Values estimated by a neural network for known or invented materials (not calculations).

Within ML-HSE06 on a learned potential's paths, lead interstitial migration in triclinic Pb3TiO5 (No. 1) (ion charge: 1, path: the easiest) is found to have a barrier height for migration of 0.2 eV.
crystalline V3Nb on an amorphous alumina substrate was studied in ML-DFT-r2SCAN (remark: a learned potential made the glass), where its unrelaxed W_sep equals 3.6 J/m2.
cubic Fr2AgGaBr6 (No. 225) was studied in ML-DFT-HSE06, where its estimated band gap equals 1.1 eV.
Within ML-r2SCAN with HSE06's shift, glassy Ge9Sb21Te70 (remark: a learned potential made the glass; this method failed a lab check) is found to have an estimated optical band gap (Tauc) of 0.5 eV.
Within ML-DFT-r2SCAN, rhombohedral CsScHf3Zr8N16 (No. 160) is found to have a high-frequency dielectric constant of 6.3.
tetragonal Mg2BaZn2Se5 (No. 119) was studied in ML-r2SCANh, where its high-frequency dielectric constant equals 5.2.
Within ML-DFT-r2SCAN, rhombohedral Li5Y6Al4Sn2Au3 (No. 160) is found to have a Drude plasma energy ħΩ_p of 1.4 eV.
Bi2S2O in bilayer form was studied in ML-r2SCAN+rVV10 (remark: this method failed a lab check), where its separation energy per unit area equals 0.35 J/m2.